Calculated results with some random noise added

approximate hybrid DFT (HSE06) gives an yttrium atom occupying a hafnium lattice site adjacent to a carbon atom occupying an oxygen lattice site in polar orthorhombic hafnia (space group Pca21) a transition level above valence band (-1/-2) of 3.59 eV.